These calculated values have been blurred a little, so none is exact.

For the upper bound on the migration barrier (in all three dimensions) for interstitial S diffusion in θ-Al2O3 (C2/m, q=0), the approximate r²SCAN value is about 2.93 eV.
System: Pd migration by the vacancy mechanism in W (Im-3m, bcc, on W's site, paired with a vacancy of W); functional: approximate r²SCAN; solute-vacancy binding energy (positive if they attract): 0.69 eV.
Next is LaOI on ZrNCl (remark: this method failed a lab check: barrier for holes), where approximate r²SCAN+rVV10 with HSE06 band edges puts the hole barrier from the lower sheet into the upper at -0.51 eV.
Going by approximate HSE, the binding energy (positive if they attract) (Fermi level at the conduction band's bottom) for Sn on Hf's site next to interstitial Cu in monoclinic HfO2 (P21/c) (remark: some electrons of Sn_Hf–Cu_i(-3) may be the host's own; the host may rearrange around Sn_Hf–Cu_i(-3)) should be about 0.28 eV.
Property: transition level below conduction band (+1/0); system: Ga on Sn's site in α-SnO (P4/nmm); approximate HSE value: about 0.6 eV.
In approximate r²SCAN, the top of the highest hop in which the guest moves associated with v_W-mediated Mo_W diffusion in W is 2.1 eV.
Evaluating the transition level above valence band (+2/0) for the Te–S complex (Te_As–S_As) in GaAs (remark: the host may rearrange around S_As–Te_As(0)) with approximate r²SCAN gives about 0.5 eV.
Approximate r²SCAN predicts the segregation energy (from the interior of Si) for Cl as an interstitial at the interface of Si0.75Ge0.25 on Si(001) (0.84×10¹⁴ per cm²) (remark: the alloy is an ordered stand-in) to be about -0.1 eV.
For the hole barrier from the lower sheet into the upper for a vertical WSe2/PbBi2Te4 heterostructure of monolayers (remark: this method failed a lab check: barrier for holes), the approximate r²SCAN+rVV10 with HSE06 band edges value is -0.26 eV.
Density functional theory with approximate r²SCAN puts the metastable transition level above valence band (0/-1) for B on Si's site next to O on N's site in beta-Si3N4 (P63/m) at about 4.46 eV.
We report the approximate HSE energy relative to the main interface site (in place of Ga, in the interior of GaN) for beryllium sitting on aluminum or gallium sites where the Al0.25Ga0.75N layer meets the underlying GaN(0001) (2.85 x 10^14 cm^-2) as -0.02 eV.
Modelling the vacancy–F complex (v_In–F_O) in cubic In2O3 with approximate HSE, one finds that the binding energy (positive if they attract) (between neutral defects) is 0.9 eV.
